# Neural-network predictions for possibly hypothetical materials

Calculations on ZnPa2O6 (space group P-31m, no. 162) with ML-r2SCAN yield an ion-clamped dielectric constant (r²SCAN) of 4.9.
Calculations on Fd-3m C(110) on P3121 BaZnO2(10-10) with ML-r2SCAN+rVV10 with HSE06 band edges yield a VBM of the film relative to the substrate of 0.5 eV.
Calculations on PrCo6Ni11B6 (space group P-4m2, no. 115) with ML-r2SCAN (remark: 4f levels left out) yield an estimated VBM–CBM gap of 0.0 eV.
With ML-r2SCAN+rVV10, we obtain for non-crystalline Zr–Al–O (27.9 at.% Zr, 6.5 at.% Al and 65.6 at.% O) (remark: a learned potential made the glass) a mass density (ρ) of 5.2 g/cm³.
Calculations on migration of the O vacancy in Ba2SnO4 (space group I4/mmm, no. 139) (ion charge: -2, path: the easiest) with ML-r2SCAN on a learned potential's paths yield a migration barrier of 0.6 eV.
Calculations on OsPoBr6 (space group P-1, no. 2) with ML-r2SCAN+U+rVV10 yield an effective mass of electrons of 2.3 m_0.
With ML-HSE06, we obtain for a Si-on-Zn antisite defect (SiZn) in kesterite Ag2ZnSiSe4 (remark: further charges may be stable) a (+/0) thermodynamic transition level above the valence band edge of 1.2 eV.
Calculations on TiTaSi (space group I4/mmm, no. 139) with ML-r2SCAN yield an average linear thermal expansion coefficient at 300 K of 7 10⁻⁶/K.
With ML-r2SCAN, we obtain for non-crystalline MoSiTe (atomic ratio Mo:Si:Te = 59:18:23) (remark: a learned potential made the glass) a mass density (ρ) of 7.9 g/cm³.
Calculations on Nd2CuNi2SnIr3 (space group P-6m2) with ML-r2SCAN yield an unscreened plasma frequency of 2.8 eV.
Calculations on RbAc2CuS4 (space group Cmcm, no. 63) with ML-r2SCAN+rVV10 yield a hole effective mass mh* of 2.3 m_0.
Calculations on Hg0.1875Mg0.8125Se0.5625Te0.4375/In0.0625Al0.9375As0.125Sb0.875 on GaSb(001) with ML-HSE06+SOC (remark: this method failed a lab check) yield a CBM of the second layer relative to the first layer of 0.6 eV.
Calculations on AgMg2AsS4 (space group I-42m, no. 121) with ML-DD-RSH-CAM with spin-orbit coupling yield an estimated VBM–CBM gap of 2.9 eV.
With an ML model of a dielectric-dependent hybrid+SOC, we obtain for the junction between Bi0.5La0.5ScO3 and BaTiO3 on BaTiO3(001) (remark: this method failed a lab check) a CBM of the second layer relative to the first layer of -1.3 eV.
Calculations on Fe2Ru3Sb4 (space group Cmmm, no. 65) with ML-r2SCAN yield an unscreened plasma frequency of 2.7 eV.
With ML-r2SCAN+D3, we obtain for non-crystalline GeSbTe (atomic ratio Ge:Sb:Te = 50:7:43) (remark: a learned potential made the glass) an estimated band gap (tail states excluded) of 1.0 eV.
With ML-r2SCAN, we obtain for AlHfN2 (space group P4/mmm, no. 123) a compression modulus of 254 GPa.
Calculations on BL Mn3Se4 with ML-r2SCAN+rVV10 (remark: this method failed a lab check) yield an energy per unit area required to separate the layers of 0.46 J m⁻².
With ML-r2SCAN+rVV10, we obtain for Fm-3m SrS(100) on Cmcm CrB(010) (remark: this method failed a lab check) a work per unit area to separate the interface into two free surfaces of 1.4 J m⁻².
With ML-r2SCAN+rVV10, we obtain for MnGe4Se5 (space group I4) a hole effective mass mh* of 0.30 m_0.
With ML-r2SCAN, we obtain for CsAuF6 (space group R-3) a low-frequency dielectric constant of 4.6.
Calculations on a film of Pt3Sn (111) on Sn-ended CaSnO3 (010) with ML-r2SCAN+rVV10 with HSE06 band edges yield an electron barrier height of 1.9 eV.
Calculations on Pt(111) on Si-ended La2SiO5(010) (X1 oxyorthosilicate structure) with ML-r2SCAN+rVV10 with HSE06 band edges yield an electron barrier height of 3.2 eV.
With ML-r2SCAN, we obtain for NaInGe2O6 pyroxene a high-frequency dielectric constant ε∞ of 3.2.